These notes report only estimates from a machine-learned model of what the named methods would give, not calculations or measurements. Some random noise has been added.

According to surrogate r2SCAN meta-GGA, the work of separation (relaxed, with the impurity staying on whichever surface gives the lower energy) for the Au(001)-on-Sc$_{2}$O$_{3}$(110) interface carrying F impurities at 1.0e15 cm⁻² (remark: not checked against measurements) equals 1.4 J m⁻².
The interfacial work of separation for Pd(111) bonded to S-ended Ti$_{2}$SC(0001) with Mn at 3.2 atoms per nm² in between (remark: not checked against measurements), according to surrogate r2SCAN meta-GGA, is about 1.8 J m⁻².
Based on surrogate HSE06 hybrid DFT, the binding energy (positive if they attract) (between neutral defects) for Sn on a lattice site neighboring Ru on a lattice site in Ge is estimated at 0.22 eV.
In this work, the association energy for neutral pair from neutral constituents (isolated defects minus complex) for $\mathrm{Na_{Ga}}$-$\mathrm{Y_{In}}$ in CuAu-type In$_{0.5}$Ga$_{0.5}$As (alloy with ordered site occupancy) at the surrogate HSE06 hybrid DFT level is 0.8 eV.
For Nb(110)/BaO-ended BaTiO$_{3}$(001) with C impurities at 1.3e15 cm⁻² between film and substrate (remark: this method failed a lab check: a work of adhesion's change between two substrates), the surrogate r2SCAN+rVV10 interfacial work of separation is about 0.74 J m⁻².
Note on a single Nb interstitial at the interface between Sc$_{5}$Si$_{3}$ and Si(111) (remark: an idealized interface): segregation energy (negative when the best interface site is more stable than a site inside the semiconductor) with surrogate r2SCAN meta-GGA is -2.6 eV.
At the surrogate r2SCAN meta-GGA level, the energy of segregation (dopant at the optimal interface site minus dopant in the semiconductor) for O at an interstitial site at the buried interface of Eu (bcc)-covered Ge(001) (remark: an idealized interface) is -2.5 eV.
Turning to the Pt(001)/tetragonal zirconia-structured HfO$_{2}$(101) interface after the addition of H at an areal density of 2.2 nm^-2 (remark: not checked against measurements), the surrogate r2SCAN meta-GGA work of separation (relaxed, with the impurity staying on whichever surface gives the lower energy) amounts to 0.53 J m⁻².
For the association energy (neutral pair from neutral constituents, energy released on pairing) for the La_In–Zr_In pair in InP, the surrogate HSE06 hybrid DFT value is 0.2 eV.
Going by surrogate r2SCAN+rVV10, the relaxed work of separation (impurity left on the energetically preferred surface) for the CuAu(101)-on-TaSi$_{2}$(11$\bar{2}$1) interface carrying F at a dose of 9.6e14 cm^-2 (remark: this method has passed no lab check, and failed one on pairs that react) should be about 0.5 J m⁻².
In the case of a vacancy whose nearest neighbours include three Te and one P in Ge, the total binding energy (energy released on assembling the neutral cluster from isolated neutral defects) from surrogate HSE06 hybrid DFT is 8.65 eV.
For an arsenic dopant on a fluorine site paired with interstitial palladium (As$_{F}$–Pd$_{i}$) in CaF$_{2}$ (Fm$\bar{3}$m, No. 225), the association energy for neutral defects (positive means attraction) at the surrogate HSE06 hybrid DFT level of theory is about 5.6 eV.
As for one C atom in place of a host Si atom at the interface that Si(001) forms with Pt$_{2}$Ge (remark: an idealized interface), the bulk-to-interface transfer energy (dopant energy at the best interface site minus that in the semiconductor) with surrogate r2SCAN meta-GGA comes out at -1.3 eV.
What does surrogate HSE06 hybrid DFT give for the complex binding energy (> 0 is attractive) for neutral defects of a complex of an As vacancy and a N interstitial defect in zinc blende aluminum arsenide? 5.15 eV.
Note on a niobium–barium defect pair (Nb_Ge–Ba_Ge) in diamond-cubic germanium: binding energy Eb for neutral pair from neutral constituents (energy cost of separating the pair) with surrogate HSE06 hybrid DFT is about 2.7 eV.
The surrogate r2SCAN meta-GGA result for the bulk-to-interface transfer energy (dopant energy at the best interface site minus that in the semiconductor) of Zn at an interstitial site where a-Ba$_{0.8}$La$_{0.2}$O$_{1.1}$ meets Si(001) (remark: an idealized interface; a learned potential made the glass) is -1.1 eV.
